Surrogate-model predictions

1. film of Ti3Ge (110) on Pt2Si (101): ML-estimated r²SCAN+rVV10 interface separation energy 3.23 J/m2
2. film of SrPd5 (10-10) on NbPd3 (001): ML-estimated r²SCAN+rVV10 interface separation energy 4.52 J/m2
3. film of PdCoO2 (01-15) on ScSe (100): ML-estimated r²SCAN+rVV10 interface separation energy 2.87 J/m2
4. film of HfB12 (111) on HfB2 (0001): ML-estimated r²SCAN+rVV10 interface separation energy 8.65 J/m2
5. Pm-3m AuZn(100) on P63/mmc Re(10-10): ML-estimated r²SCAN+rVV10 interface separation energy 3.28 J/m2
6. I4/mmm XeF2(101) on P4/nmm LaSF(101): ML-estimated r²SCAN+rVV10 interface separation energy 1.09 J/m2
7. film of MnPt (101) on ScRh3 (111): ML-estimated r²SCAN+rVV10 interface separation energy 4.29 J/m2
8. film of MgF2 (101) on InPO4 (010): ML-estimated r²SCAN+rVV10 interface separation energy 0.63 J/m2
9. film of Co2Al9 (001) on KCl (100): ML-estimated r²SCAN+rVV10 (remark: this method failed a lab check: work of separation) interface separation energy 0.43 J/m2
10. film of Ag (001) on Co-terminated FeSi-structured CoSi (111): ML-estimated r²SCAN+rVV10 (remark: this method has passed no lab check, and failed one on pairs that react) work of interfacial separation per unit area 2.16 J/m2
11. film of Ir (100) on ZnSiAs2 (110): ML-estimated r²SCAN+rVV10 (remark: this method failed a lab check: work of separation) interface separation energy 3.85 J/m2
12. film of CuS (0001) on LiPd (10-10): ML-estimated r²SCAN+rVV10 interface separation energy 2.01 J/m2
13. film of Au (111) on YZn (110): ML-estimated r²SCAN+rVV10 interface separation energy 2.97 J/m2
14. film of Pt2Te3 (0001) on BaCu4S3 (010): ML-estimated r²SCAN+rVV10 (remark: this method failed a lab check: work of separation) interface separation energy 0.41 J/m2
15. film of CuSbS2 (001) on Ba2ZnN2 (001): ML-estimated r²SCAN+rVV10 interface separation energy 0.9 J/m2
16. film of Gd2BiO2 (001) on FePt (100): ML-estimated r²SCAN+rVV10 interface separation energy 3.31 J/m2